Properties predicted by machine learning

[ML-r²SCAN with hybrid band edges] amorphous Al0.6Si0.4O1.7 on GaN (remark: a learned potential made the glass; this method failed a lab check): conduction band offset (barrier for electrons) = 3.5 eV
[ML-r²SCAN+D3] amorphous S27Si11Te41Se21 (remark: a learned potential made the glass): energy of formation = -0.1 eV/atom
[ML-r2SCAN] Ti6FeSnO (C2/m): compression modulus = 137 GPa
[ML-r2SCAN] Cs₃AsTe₃ (101) (C2): ionization potential (IP) = 3.8 eV
[ML-r2SCAN] crystalline TaRuC2 on amorphous SiO2 (remark: a learned potential made the glass; this method failed a lab check): effective gate work function φm,eff = 4.2 eV
[ML-r2SCAN] BaSrZn2Sn2 (P-3m1): plasma frequency = 1.4 eV
[ML-r²SCAN+rVV10] a-Ti₀.₅₄Sb₀.₂₅Te₀.₀₅S₀.₁₆ (remark: a learned potential made the glass): formation energy E_f = -0.7 eV/atom
[ML-HSE06 + spin-orbit coupling] GaAs₁₋ₓSbₓ (x = 0.875)/Al₀.₂₅Ga₀.₇₅As₀.₀₆₂₅Sb₀.₉₃₇₅ heterostructure, coherently strained to (110)-oriented In₀.₃₁₂₅Ga₀.₆₈₇₅P (remark: this method failed a lab check): conduction band lineup (Al₀.₂₅Ga₀.₇₅As₀.₀₆₂₅Sb₀.₉₃₇₅ measured from GaAs₀.₁₂₅Sb₀.₈₇₅) = 0.0 eV
[an ML model of a learned potential] amorphous silicon lanthanum tantalum oxynitride (La/(Si+La+Ta) = 0.39, Ta/(Si+La+Ta) = 0.06, N/(N+O) = 0.33): density = 4.8 g/cc
[an ML model of a dielectric-dependent hybrid + spin-orbit coupling] β-(InₓSc₁₋ₓ)₂O₃ (x = 0.125)/β-AlInₓGa₁₋ₓO₃ (x = 0.25) heterostructure, coherently strained to (2̄01)-oriented β-Al₁.₂₅Ga₀.₇₅O₃ (remark: this method failed a lab check): conduction band lineup (β-AlIn₀.₂₅Ga₀.₇₅O₃ measured from β-In₀.₂₅Sc₁.₇₅O₃) = -0.7 eV
[ML-r2SCAN] Hf₅Ge₂N₈ (101̄4) (R3̄m): work function Φ = 3.6 eV
[ML-r2SCAN] K6MgSiSnS2O14 (P-1), (1-10) surface: ionization potential (IP) = 4.3 eV